# Surrogate-model predictions for possibly hypothetical materials (not first-principles results)

With ML-r2SCAN + SOC, we obtain for Cs₃Ru₂Cl₉ (P6₃/mmc) a valence-band linear Rashba/Dresselhaus spin-splitting coefficient of 0.0000 eV Å. Calculations on YHgAsS (R3̄m) with ML-r2SCAN + SOC yield a valence-band linear Rashba/Dresselhaus spin-splitting coefficient of 0.0000 eV Å.